Estimates, from a fitted model

For each compound: ML-estimated E_g [eV]; ML-estimated T_m [kelvin]
Hf0.99Zr0.01V2O7, 2.9 1600
Zn0.91Co0.09O, 3.3 1900
Al1.94Gd0.06O3, 6.8 2100
Cs3Y5Tl2Se10, 2.1 1600
Pb0.7Ca0.3I2, 2.8 760
Ba0.95Eu0.05Cu2Se2, 1.6 1400
Pb0.33Sn0.67Se (Fm-3m, #225), 0.10 1200
GeTl2S3, 2.1 770